Surrogate-model predictions

At the ML-estimated r2SCAN+rVV10 level, the orthorhombic CoB(001)/hexagonal Tc(10-10) interface shows a separation work of 5.05 J m-2. At the ML-estimated r2SCAN+rVV10 level, the pyrochlore La2Sn2O7(100)/tetragonal Ba4Sb2O(001) interface shows a separation work of 2.51 J m-2. According to ML-estimated r2SCAN+rVV10, the rhombohedral Bi(01-12)/cubic RhSi(110) interface has a separation work of 1.18 J m-2. At the ML-estimated r2SCAN+rVV10 level, the hexagonal BeO(10-10)/orthorhombic Na2PtO2(011) interface shows a separation work of 0.73 J m-2. At the ML-estimated r2SCAN+rVV10 level, Li(110) on WB(110) (α-MoB structure) (remark: this method has passed no lab check, and failed one on pairs that react) shows an ideal work of separation (W_sep) of 2.47 J m-2. At the ML-estimated r2SCAN+rVV10 level, the hexagonal WC(10-10)/tetragonal Rb2HgO2(001) interface (remark: this method failed a lab check: work of separation) shows a separation work of 0.42 J m-2. At the ML-estimated r2SCAN+rVV10 level, La(111) deposited on ZnGa2O4(001) (remark: this method failed a lab check: a work of adhesion's change between two substrates) shows an ideal work of separation (W_sep) of 2.02 J m-2. According to ML-estimated r2SCAN+rVV10, the tetragonal MnPd(101)/cubic ZnSe(110) interface (remark: this method failed a lab check: work of separation) has a separation work of 1.5 J m-2. According to ML-estimated r2SCAN+rVV10, the hexagonal MoS2(0001)/rhombohedral CuRhO2(10-14) interface has a separation work of 0.36 J m-2. At the ML-estimated r2SCAN+rVV10 level, the cubic FeCo(110)/AuCu3-type TmIn3(110) interface shows a separation work of 2.63 J m-2. At the ML-estimated r2SCAN+rVV10 level, the tetragonal Sr2ZnN2(110)/InSe(0001) [P-6m2] interface shows a separation work of 0.37 J m-2. At the ML-estimated r2SCAN+rVV10 level, the bcc V(111)/hexagonal Sr(10-10) interface shows a separation work of 2.08 J m-2. At the ML-estimated r2SCAN+rVV10 level, the hexagonal Ta4AlC3(0001)/hexagonal La(0001) interface shows a separation work of 3.01 J m-2. At the ML-estimated r2SCAN+rVV10 level, the trigonal Zr5Te6(10-11)/cubic Co2MnGa(110) interface shows a separation work of 1.68 J m-2. At the ML-estimated r2SCAN+rVV10 level, the orthorhombic BiTi8O7(010)/orthorhombic GaO2H(100) interface (remark: this method failed a lab check: work of separation) shows a separation work of 0.86 J m-2. According to ML-estimated r2SCAN+rVV10, the rhombohedral Sr2NI(11-20)/fluorite CaF2(111) interface has a separation work of 0.45 J m-2. According to ML-estimated r2SCAN+rVV10, Os(0001) deposited on Ni2Si(101) (remark: this method has passed no lab check, and failed one on pairs that react) has an ideal work of separation (W_sep) of 4.79 J m-2. At the ML-estimated r2SCAN+rVV10 level, the trigonal HfTe2(0001)/cubic Li2Te(111) interface (remark: this method failed a lab check: work of separation) shows a separation work of 0.3 J m-2. According to ML-estimated r2SCAN+rVV10, Os(0001) deposited on corundum-type Ga2O3(11−20) (remark: this method failed a lab check: a work of adhesion's change between two substrates) has an ideal work of separation (W_sep) of 2.14 J m-2. At the ML-estimated r2SCAN+rVV10 level, Pmn21 AgCu2PS4(010) on I41/a CaZnF4(101) shows a separation work of 0.46 J m-2. According to ML-estimated r2SCAN+rVV10, the cubic ZnSe(110)/tetragonal ZnCN2(110) interface has a separation work of 0.46 J m-2. At the ML-estimated r2SCAN+rVV10 level, the hexagonal AuSn(0001)/hexagonal ZnS(10-10) interface (remark: this method failed a lab check: work of separation) shows a separation work of 0.96 J m-2. According to ML-estimated r2SCAN+rVV10, the cubic Ir(111)/trigonal Sc2C(0001) interface has a separation work of 4.86 J m-2. According to ML-estimated r2SCAN+rVV10, Fm-3m ZrN(100) on Pm-3m HoTl(100) has a separation work of 2.24 J m-2.